# Approximate values from a learned model for real and hypothetical materials (not calculations)

[ML-r²SCAN+rVV10, without spin-orbit coupling, averaged at 300 K, over all directions] silver tricyanomethanide (AgC₄N₃) (Ima2): mean hole effective mass m_h* = 3.09 m_e